# Values estimated by a neural network for real and hypothetical materials (not calculations)

| Crystal | Functional | Remark | Electron tunneling barrier [eV] |
|---|---|---|---|
| Ge with an a-Zr₀.₈Al₀.₂O₁.₉ overlayer | ML-r2SCAN with hybrid band edges | a learned potential made the glass; this method failed a lab check | 2.29 |